{"formula": "NaLi2CrF6", "sg": "C2/c, #15", "xc": "ML-HSE", "predicted band gap [eV]": 5.71}
{"formula": "BaTlF7", "sg": "P21/m, #11", "xc": "ML-HSE", "electronic permittivity": 2.67}
{"formula": "InGa2Se3", "sg": "C2/m", "case": "Ga vacancy", "xc": "ML-HSE", "remark": "further charges may be stable", "transition level above valence band (0/-1) [eV]": 0.27}
{"formula": "CaSn14S7F16", "sg": "P2/c, #13", "xc": "ML-r²SCAN+rVV10", "hole mass [m_e]": 1.45}